Estimates from a network trained on simulations:

Rb2Sc4O7 (P-31m) by ML-r²SCAN → predicted band-gap energy 4.31 eV
RhNiAs (P-62m) by ML-r²SCAN → predicted band-gap energy 0.00 eV